Estimated by a model fitted to DFT

| Compound | Space group | System | Method | Result |
|---|---|---|---|---|
| SiGe, ordered as zinc blende (the real alloy is random) | - | O on Si's site next to interstitial Ni | surrogate HSE06 | energy lowering upon pairing, O_Si(+1) + Ni_i(0) → O_Si–Ni_i(+1) 0.62 eV |
| wurtzite GaN | P63mc | Si_Ga-Zr_Ga complex | estimated HSE06 | binding energy (positive if they attract) (Fermi level at the conduction band's bottom) -0.38 eV |
| diamond cubic Si | Fd-3m | one O atom in an interstitial position immediately neighbouring Ag occupying one Si site | surrogate HSE06 | binding energy of the -1 complex 0.5 eV |
| monoclinic HfO2 | - | complex of Mo occupying one Hf site and an extra O atom between lattice sites at nearest-neighbour separation | surrogate HSE06 | binding energy of the complex formed via Mo_Hf(+1) + O_i(-2) → Mo_Hf–O_i(-1) 0.72 eV |
| low quartz (SiO2) | - | Ge at a site normally held by Si directly beside Re at a site normally held by Si | ML-predicted HSE06 | defect-pair binding energy for Ge_Si(-1) + Re_Si(-1) → Ge_Si–Re_Si(-2) 0.03 eV |
| c-In2O3 | - | nearest-neighbor pair of interstitial O and a La_In substitution | ML-HSE06 | binding energy in the neutral charge state 0.51 eV |
| 4H-SiC | P63mc | interstitial Cr atom and one C atom in an interstitial position on neighbouring sites | ML-estimated HSE06 | binding energy (positive if they attract) (C_i(0) + Cr_i(0) → C_i–Cr_i(0)) 3.14 eV |
| monoclinic ZrO2 | - | Cd substituting for Zr next to substitutional S on the O sublattice | ML-predicted HSE06 | binding energy evaluated at the host's own trapped hole's level 2.04 eV |
| zircon-type HfSiO4 | - | complex of magnesium at a hafnium site and niobium in place of one silicon atom | ML-estimated HSE06 | binding energy of the complex formed via Mg_Hf(-2) + Nb_Si(-1) → Mg_Hf–Nb_Si(-3) -0.35 eV |
| β-Ga2O3 | C2/m | Mo_Ga-V_O pair | ML-predicted HSE06 | binding energy (positive if they attract) (Mo_Ga(0) + v_O(+2) → Mo_Ga–v_O(+2)) 0.27 eV |
| β-Si3N4 | - | C at a N site beside C in place of one N atom | ML-predicted HSE06 | binding energy (positive if they attract) (C_N(+1) + C_N(+1) → C_N–C_N(+2)) 0.44 eV |
| cubic BN | - | nearest-neighbour pair of Ag occupying one B site and one Sr atom in place of a host B atom | surrogate HSE06 | binding energy (positive if they attract) (between neutral defects) 1.76 eV |
| wurtzite ZnO | P63mc | Cl atom occupying an O site next to a Ga atom occupying an O site | ML-estimated HSE06 | pair binding energy for a Fermi level at the valence band's top -0.99 eV |
| wurtzite AlN | - | interstitial Cl next to interstitial Li | ML-estimated HSE06 | energy gain upon Cl_i(-1) + Li_i(+1) → Cl_i–Li_i(0) 1.06 eV |
| zinc-blende InP | - | substitutional As on the In site and the V_In defect on neighbouring sites | ML-estimated HSE06 | binding energy (positive if they attract) (As_In(+1) + v_In(-1) → As_In–v_In(0)) 1.37 eV |